monoclinic RhIn5AlYN8 [Pm] was studied in ML-r2SCANh, where its estimated band gap Eg equals 0.69 eV.

The (10-10) surface plane of hexagonal Al2Ta3Ge3 [P63/mcm] was studied in ML-DFT-r2SCAN, where its r²SCAN adsorption energy of S equals -2.55 eV.

Within ML-DFT-r2SCAN, monoclinic Pt2Br3F5 [P21] is found to have a mh* of 5.4 m₀.

Ni0.56Hf0.24P0.2 glass was studied in ML-DFT-r2SCAN (remark: a learned potential made the glass), where its mass density equals 10.29 g/cm3.